Estimates, from a fitted model

Each compound, then its ML-estimated enthalpy of formation from the elements [eV per atom]
GeSbSeIBr₄ is -0.51
Ba2Pd3S2 is -1.30
SnZnCl₆ is -1.25
NdRbH₄ (P6̄, hexagonal) is -0.51
Al2Mo3O12 is -2.37
In₂Zn is -0.05
GeH₂Se₅Zn₂ is -0.48
K₁₁Se₃ is -0.77
Al₅Y₁₁O₂₄ is -3.81
FeTa₄La₃O₁₆ is -3.23
Ba₃N₂ is -0.67
FeRb₃F₆ is -2.89
Fe5B3 (I4/mcm) is -0.26
ZrI₄ is -1.01
Pr3Ag5F14 is -2.84
Mn₂.₉₇Sn₀.₀₃O₄ is -2.03